Compound; Space group; Functional; Estimated E_g [eV]
HgCaSbBr; R3̄m, No. 166; ML-HSE; 0.6